Estimated by a model fitted to DFT

Within estimated r2SCAN+rVV10, P4/mmm PdHg(101) on I41md TaP(101) is found to have a work of separation (WoS) of 2.39 J m⁻².

Within estimated r2SCAN+rVV10, Pmmn TaNi3 (010) covered by Fm-3m LaSe (100) is found to have a work of separation (WoS) of 2.93 J m⁻².

P2_1/m TiS3 (101) covered by Cmcm ZrGe2 (010) was studied in estimated r2SCAN+rVV10 (remark: this method failed a lab check: work of separation), where its work of separation (WoS) equals 2.01 J m⁻².

Fm-3m ZrO2 (110) covered by Fd-3m Ge (111) was studied in estimated r2SCAN+rVV10, where its work of separation (WoS) equals 1.18 J m⁻².

Bi (0001)/Ta3N5 (110) (pseudobrookite structure) was studied in estimated r2SCAN+rVV10 (remark: this method failed its lab check), where its interfacial cleavage energy equals 0.57 J m⁻².

Within estimated r2SCAN+rVV10, Pnma SrHfO3 (010) covered by P4/mmm MnAl (001) (remark: this method failed a lab check: work of separation) is found to have a work of separation (WoS) of 1.74 J m⁻².

Fm-3m Cu(100) on P4/nmm TaMoN(001) was studied in estimated r2SCAN+rVV10, where its work of separation (WoS) equals 2.13 J m⁻².

Within estimated r2SCAN+rVV10, Pm-3m HfRu(111) on Pmmn RuB2(110) is found to have a work of separation (WoS) of 4.46 J m⁻².

Within estimated r2SCAN+rVV10, P6/mmm LaGa2 (10-11) covered by Pm-3m CoGa (110) is found to have a work of separation (WoS) of 2.33 J m⁻².

P6_3mc PbI2 (0001) [4H polytype] covered by Pm-3m ScF3 (110) was studied in estimated r2SCAN+rVV10, where its work of separation (WoS) equals 0.18 J m⁻².

F-43m AlAs (110) covered by R-3m CuCrO2 (1-102) was studied in estimated r2SCAN+rVV10, where its work of separation (WoS) equals 0.91 J m⁻².

Within estimated r2SCAN+rVV10, P6/mmm SrPd5 (10-10) covered by Fm-3m TbTe (100) is found to have a work of separation (WoS) of 2.48 J m⁻².

Pnma Sr2Si (100) covered by P-3m1 La2O2Se (0001) was studied in estimated r2SCAN+rVV10, where its work of separation (WoS) equals 0.55 J m⁻².

P-6m2 GaSe(0001) on Cmcm CaPtO3(010) was studied in estimated r2SCAN+rVV10, where its work of separation (WoS) equals 0.73 J m⁻².

Within estimated r2SCAN+rVV10, Fm-3m CaTe (100) covered by I4_1/amd HfSiO4 (110) is found to have a work of separation (WoS) of 0.5 J m⁻².

R-3c LaAlO3 (01-12) covered by I4/mmm MoSi2 (110) was studied in estimated r2SCAN+rVV10 (remark: this method failed a lab check: work of separation), where its work of separation (WoS) equals 1.47 J m⁻².